# ML estimates for materials that may not exist (not calculations)

Formula	Space group	Theory	Mean plasma frequency [eV]
MnCo2Ir2Ru2O12	Fm-3m, #225	ML-r²SCAN, from the Fermi surface	1.70